Values estimated by a neural network for materials that may not exist (not simulated directly).

formula & symmetry & case & method & remark & result \\
\hline
BaSrSn(101) surface & Pnma & - & ML-DFT-r2SCAN & - & ionization potential 2.49 eV \\
Er$_3$AlS$_6$ & Cmc2$_1$ & - & ML-r²SCAN+rVV10 & - & static dielectric constant 12.4 \\
Ti$_4$Sn$_4$As$_3$P$_4$ & P4/mmm & - & ML-DFT-r2SCAN & - & formation energy -0.51 eV per atom \\
Al (aluminum) & Fm$\bar{3}$m & dilute Ni dopant & ML-DFT-r2SCAN & - & heat of solution from its element -0.92 eV \\
Ta4Pd2C3 & P-3m1 & (0001) surface & ML-DFT-r2SCAN & - & surface energy 1.26 J/m² \\
Ni (111) coating on rock salt-structured NbC (110) & - & - & ML-r²SCAN+rVV10 & this method failed a lab check & work of separation 4.41 J/m² \\
Lu$_8$O$_{11}$ & Cc & - & ML-DFT-r2SCAN & - & mean electron effective mass 0.78 electron masses \\
Sr3Ti2O7 & I4/mmm & (100) surface, from the bulk band edges & ML-DFT-r2SCAN & - & ionization potential 4.79 eV \\
Y$_2$NiCu$_3$ & P2$_1$/m & - & ML-DFT-PBEsol & - & bulk modulus 96 GPa \\
weberite-type cadmium pyroantimonate & - & - & ML-r²SCAN+U & without LO-TO splitting & highest zone-center phonon frequency 823 cm⁻¹ \\
Al$_{0.125}$Ga$_{0.875}$As$_{0.8125}$P$_{0.1875}$/AlAs heterojunction grown on GaSb(001) & - & - & ML-HSE06 + SOC & this method failed a lab check & electron barrier from the first layer into the second 0.40 eV \\
Si9Ru2W4 & Pma2 & (001) surface & ML-DFT-PBEsol & - & work function 4.48 eV \\
MgSc$_4$Al$_3$ & R$\bar{3}$m & - & ML-DFT-r2SCAN & - & estimated band gap 0.00 eV \\
Y$_4$InN$_5$ & I4/m & - & ML-DFT-r2SCAN & - & hole mass 0.74 m_e \\
Cs$_9$Li$_2$AgS$_6$ & R$\bar{3}$c & - & ML-DFT-r2SCAN & - & electronic permittivity by r2SCAN 3.60 \\
In0.25Ga0.75As/Al0.25Ga0.75As0.375P0.625 on GaAs(001) & - & - & ML-HSE06 + SOC & this method failed a lab check & hole barrier from the first layer into the second 0.42 eV \\